Properties predicted by machine learning for known or invented materials (not first-principles results)

Compound & Functional & Remark & Result \\
\hline
Sm$_{0.8}$Hf$_{0.2}$O$_{1.6}$/GaN & ML-r2SCAN with hybrid band edges & a learned potential made the glass; this method failed a lab check; 4f levels left out & conduction band discontinuity (Sm$_{0.8}$Hf$_{0.2}$O$_{1.6}$ relative to GaN) 1.41 eV \\
B$_{0.8}$Dy$_{0.2}$O$_{1.5}$/GaN & ML-r2SCAN with hybrid band edges & a learned potential made the glass; this method failed a lab check; 4f levels left out & conduction band discontinuity (B$_{0.8}$Dy$_{0.2}$O$_{1.5}$ relative to GaN) 3.79 eV \\
amorphous Be0.8Ge0.2O1.2 on Si & ML-r2SCAN with hybrid band edges & a learned potential made the glass; this method failed a lab check & conduction band discontinuity (Be$_{0.8}$Ge$_{0.2}$O$_{1.2}$ relative to Si) 1.67 eV \\
Al$_{0.6}$Hf$_{0.4}$O$_{1.7}$/monolayer WS$_{2}$ & ML-r2SCAN with hybrid band edges & a learned potential made the glass; this method failed a lab check & conduction band discontinuity (Al$_{0.6}$Hf$_{0.4}$O$_{1.7}$ relative to WS$_{2}$) 1.96 eV \\
Lu$_{0.6}$Zr$_{0.4}$O$_{1.7}$/GaN & ML-r2SCAN with hybrid band edges & a learned potential made the glass; this method failed a lab check & conduction band discontinuity (Lu$_{0.6}$Zr$_{0.4}$O$_{1.7}$ relative to GaN) 1.53 eV \\
Al$_{2}$Mg$_{2}$O$_{5}$/Si & ML-r2SCAN with hybrid band edges & a learned potential made the glass; this method failed a lab check & conduction band discontinuity (Al$_{2}$Mg$_{2}$O$_{5}$ relative to Si) 1.52 eV \\
Zr$_{2}$Sc$_{2}$O$_{7}$/monolayer WS$_{2}$ & ML-r2SCAN with hybrid band edges & a learned potential made the glass; this method failed a lab check & conduction band discontinuity (Zr$_{2}$Sc$_{2}$O$_{7}$ relative to WS$_{2}$) 1.90 eV \\
Ti$_{0.9}$Al$_{0.1}$O$_{1.95}$/InP & ML-r2SCAN with hybrid band edges & a learned potential made the glass; this method failed a lab check & conduction band discontinuity (Ti$_{0.9}$Al$_{0.1}$O$_{1.95}$ relative to InP) 1.27 eV \\
Y$_{0.9}$La$_{0.1}$O$_{1.5}$/GaSb & ML-r2SCAN with hybrid band edges & a learned potential made the glass; this method failed a lab check & conduction band discontinuity (Y$_{0.9}$La$_{0.1}$O$_{1.5}$ relative to GaSb) 2.04 eV \\
amorphous Ta1O2.14N0.24 on Si & ML-r2SCAN with hybrid band edges & a learned potential made the glass; this method failed a lab check & conduction band discontinuity (Ta$_{1}$O$_{2.14}$N$_{0.24}$ relative to Si) 0.48 eV \\
amorphous Y0.7Ta0.3O1.8 on GaN & ML-r2SCAN with hybrid band edges & a learned potential made the glass; this method failed a lab check & conduction band discontinuity (Y$_{0.7}$Ta$_{0.3}$O$_{1.8}$ relative to GaN) 1.58 eV \\
amorphous Tm0.8Al0.2O1.29N0.14 on 4H-SiC & ML-r2SCAN with hybrid band edges & a learned potential made the glass; this method failed a lab check; 4f levels left out & conduction band discontinuity (Tm$_{0.8}$Al$_{0.2}$O$_{1.29}$N$_{0.14}$ relative to 4H-SiC) 0.28 eV \\
Ga$_{0.6}$Zr$_{0.4}$S$_{1.46}$N$_{0.16}$/GaN & ML-r2SCAN with hybrid band edges & a learned potential made the glass; this method failed a lab check & conduction band discontinuity (Ga$_{0.6}$Zr$_{0.4}$S$_{1.46}$N$_{0.16}$ relative to GaN) 0.99 eV \\
Ta$_{0.6}$C$_{0.4}$O$_{2.3}$/GaN & ML-r2SCAN with hybrid band edges & a learned potential made the glass; this method failed a lab check & conduction band discontinuity (Ta$_{0.6}$C$_{0.4}$O$_{2.3}$ relative to GaN) 1.49 eV \\
Si$_{0.9}$Tm$_{0.1}$O$_{1.95}$/4H-SiC & ML-r2SCAN with hybrid band edges & a learned potential made the glass; this method failed a lab check; 4f levels left out & conduction band discontinuity (Si$_{0.9}$Tm$_{0.1}$O$_{1.95}$ relative to 4H-SiC) 2.66 eV \\
Ta$_{0.7}$B$_{0.3}$O$_{2.2}$/monolayer WS$_{2}$ & ML-r2SCAN with hybrid band edges & a learned potential made the glass; this method failed a lab check & conduction band discontinuity (Ta$_{0.7}$B$_{0.3}$O$_{2.2}$ relative to WS$_{2}$) 0.73 eV \\
Hf$_{0.9}$B$_{0.1}$O$_{1.95}$/4H-SiC & ML-r2SCAN with hybrid band edges & a learned potential made the glass; this method failed a lab check & conduction band discontinuity (Hf$_{0.9}$B$_{0.1}$O$_{1.95}$ relative to 4H-SiC) 1.00 eV \\
Si$_{0.6}$Ho$_{0.4}$O$_{1.8}$/GaN & ML-r2SCAN with hybrid band edges & a learned potential made the glass; this method failed a lab check; 4f levels left out & conduction band discontinuity (Si$_{0.6}$Ho$_{0.4}$O$_{1.8}$ relative to GaN) 3.05 eV \\
Ge$_{0.8}$La$_{0.2}$O$_{1.38}$N$_{0.35}$/GaN & ML-r2SCAN with hybrid band edges & a learned potential made the glass; this method failed a lab check & conduction band discontinuity (Ge$_{0.8}$La$_{0.2}$O$_{1.38}$N$_{0.35}$ relative to GaN) 1.03 eV \\
Hf$_{2}$As$_{2}$O$_{9}$/4H-SiC & ML-r2SCAN with hybrid band edges & a learned potential made the glass; this method failed a lab check & conduction band discontinuity (Hf$_{2}$As$_{2}$O$_{9}$ relative to 4H-SiC) 1.00 eV \\
Mg$_{0.9}$P$_{0.1}$O$_{1.15}$/Si & ML-r2SCAN with hybrid band edges & a learned potential made the glass; this method failed a lab check & conduction band discontinuity (Mg$_{0.9}$P$_{0.1}$O$_{1.15}$ relative to Si) 1.75 eV \\
amorphous Sc0.5Ge0.5O1.5N0.17 on GaN & ML-r2SCAN with hybrid band edges & a learned potential made the glass; this method failed a lab check & conduction band discontinuity (Sc$_{0.5}$Ge$_{0.5}$O$_{1.5}$N$_{0.17}$ relative to GaN) 1.44 eV \\
Sn$_{0.6}$Hf$_{0.4}$O$_{2}$/GaN & ML-r2SCAN with hybrid band edges & a learned potential made the glass; this method failed a lab check & conduction band discontinuity (Sn$_{0.6}$Hf$_{0.4}$O$_{2}$ relative to GaN) -0.27 eV \\
Nb$_{2}$O$_{5}$/monolayer MoTe$_{2}$ & ML-r2SCAN with hybrid band edges & a learned potential made the glass; this method failed a lab check & conduction band discontinuity (Nb$_{2}$O$_{5}$ relative to MoTe$_{2}$) -0.29 eV \\
amorphous Ca0.9Tb0.1O1.05 on GaAs & ML-r2SCAN with hybrid band edges & a learned potential made the glass; this method failed a lab check; 4f levels left out & conduction band discontinuity (Ca$_{0.9}$Tb$_{0.1}$O$_{1.05}$ relative to GaAs) 1.39 eV \\
Nd$_{0.6}$Hf$_{0.4}$O$_{1.7}$/Si & ML-r2SCAN with hybrid band edges & a learned potential made the glass; this method failed a lab check; 4f levels left out & conduction band discontinuity (Nd$_{0.6}$Hf$_{0.4}$O$_{1.7}$ relative to Si) 1.74 eV \\
amorphous Ti0.7Hf0.3O2 on Si & ML-r2SCAN with hybrid band edges & a learned potential made the glass; this method failed a lab check & conduction band discontinuity (Ti$_{0.7}$Hf$_{0.3}$O$_{2}$ relative to Si) 0.28 eV \\
Ge$_{0.9}$Si$_{0.1}$O$_{2}$/4H-SiC & ML-r2SCAN with hybrid band edges & a learned potential made the glass; this method failed a lab check & conduction band discontinuity (Ge$_{0.9}$Si$_{0.1}$O$_{2}$ relative to 4H-SiC) 0.28 eV \\
Ho$_{0.9}$Si$_{0.1}$O$_{1.55}$/monolayer MoS$_{2}$ & ML-r2SCAN with hybrid band edges & a learned potential made the glass; this method failed a lab check; 4f levels left out & conduction band discontinuity (Ho$_{0.9}$Si$_{0.1}$O$_{1.55}$ relative to MoS$_{2}$) 3.39 eV \\
AlBO$_{3}$/monolayer MoTe$_{2}$ & ML-r2SCAN with hybrid band edges & a learned potential made the glass; this method failed a lab check & conduction band discontinuity (AlBO$_{3}$ relative to MoTe$_{2}$) 2.15 eV \\
Zr$_{0.9}$Sr$_{0.1}$O$_{1.9}$/Ga$_{2}$AsP & ML-r2SCAN with hybrid band edges & a learned potential made the glass; this method failed a lab check & conduction band discontinuity (Zr$_{0.9}$Sr$_{0.1}$O$_{1.9}$ relative to Ga$_{2}$AsP) 1.20 eV \\